A fitted model's guesses for possibly hypothetical materials:

C8H10N14O4 (space group P-1, triclinic) by ML-r2SCAN+rVV10 → electron effective mass 8.8 m0
K2TaN2F (space group Pmmn, orthorhombic) by ML-DFT (r2SCAN) → electron effective mass 0.58 m0
thallium scandium plutonium sulfide (Tl2ScPuS4) (space group P2/m, monoclinic) by ML-r2SCAN+rVV10 → electron effective mass 7.6 m0
Co2Cr2Ti4O13 (space group C2/m) by ML-r2SCAN+U → electron effective mass 4.5 m0
Na6SnO5 (space group I4mm) by ML-r2SCAN+rVV10 → electron effective mass 0.41 m0
Rb2Sn2Te3 (space group P21/c) by ML-r2SCAN+rVV10 → electron effective mass 0.58 m0
Rb6Mn2ZrO2F10 (space group I4/mmm, tetragonal) by ML-r2SCAN+U → electron effective mass 0.58 m0
C14H11ClN2O4S (space group P21, monoclinic) by ML-r2SCAN+rVV10 → electron effective mass 9.2 m0
barium molybdenum tungsten oxide (Ba3MoWO9) (space group R-3m, rhombohedral) by ML-DFT (r2SCAN) → electron effective mass 2.44 m0
CsYSnI6 (space group P312) by ML-r2SCAN+rVV10 → electron effective mass 2.52 m0
bismuth plutonium oxide (Bi6PuO12) (space group P-1, triclinic) by ML-r2SCAN+U → electron effective mass 18.4 m0
Al2In2SiGeO10 (space group P21) by ML-DFT (r2SCAN) → electron effective mass 0.39 m0
Ba2NiH6 (space group Cmce) by ML-DFT (r2SCAN) → electron effective mass 0.69 m0
potassium zirconium tungsten nitride (K2ZrWN4) (space group I-4, tetragonal) by ML-DFT (r2SCAN) → electron effective mass 0.77 m0
sodium barium hydride (Na4Ba3H10) (space group I4/mmm, tetragonal) by ML-DFT (r2SCAN) → electron effective mass 0.63 m0
PbNiO2 (space group R-3m) by ML-DFT (r2SCAN) → electron effective mass 0.46 m0
Li11Bi3Sb2S7 (space group P-43m, cubic) by ML-DFT (r2SCAN) → electron effective mass 0.34 m0
MnW3(PO4)6 (space group P1, triclinic) by ML-r2SCAN+U → electron effective mass 4.2 m0
Ba2CaGe2Si4O14 (space group P1, triclinic) by ML-r2SCAN+U → electron effective mass 1.59 m0
CsKMnBr4 (space group P4mm) by ML-r2SCAN+U+rVV10 → electron effective mass 0.45 m0
strontium manganese chloride (SrMnCl4) (space group I41/amd, tetragonal) by ML-r2SCAN+U+rVV10 → electron effective mass 2.64 m0
K4ZnAsP (space group R3m, rhombohedral) by ML-r2SCAN+rVV10 → electron effective mass 0.30 m0
calcium copper sulfide (CaCu2S2) (space group P-3m1, trigonal) by ML-r2SCAN+rVV10 → electron effective mass 0.246 m0
calcium monophosphide (CaP) (space group P-62m, hexagonal) by ML-r2SCAN+rVV10 → electron effective mass 0.35 m0
strontium palladium nitride (Sr8Pd3N8) (space group Pna21, orthorhombic) by ML-DFT (r2SCAN) → electron effective mass 5.7 m0
CaBeB2S5 (space group C2/c, monoclinic) by ML-DFT (r2SCAN) → electron effective mass 1.05 m0
cadmium iron gallium oxide (Cd4FeGa7O16) (space group Pmc21, orthorhombic) by ML-HSE06 with spin-orbit coupling where it matters, over all directions → electron effective mass 0.29 m0
K4Na2Ge6Te15 (space group P21/c, monoclinic) by ML-DFT (r2SCAN) → electron effective mass 0.77 m0
barium silver thorium selenide (Ba2Ag2ThSe5) (space group C2/m, monoclinic) by ML-r2SCAN+rVV10 → electron effective mass 0.63 m0
Nd7NbSeS7Cl11 (space group P2/c, monoclinic) by ML-r2SCAN+rVV10 → electron effective mass 9.4 m0
AlCl2F (space group P63/m, hexagonal) by ML-DFT (r2SCAN) → electron effective mass 0.54 m0
lanthanum rhenium sulfide (La2ReS5) (space group I4/m, tetragonal) by ML-DFT (r2SCAN) → electron effective mass 1.88 m0